crystal	symmetry	theory	predicted VBM–CBM gap [eV]
Na2Li3Ag4Pd4	P-31m	ML-r2SCAN+rVV10	0.00